Values estimated by a neural network for known or invented materials (not calculations):

We ran ML-DFT-r2SCAN on a-Ni$_{55}$B$_{45}$ (remark: a learned potential made the glass) and found that its energy of formation ΔE$_f$ is -0.14 eV/atom.
When the (10-11) facet of AgPt$_2$IrSe$_6$ [P-31m] is calculated with an ML model of the study of adsorption in HSE06 (starting from r²SCAN+rVV10's structures), the ΔE_O* (HSE06) is 1.64 eV.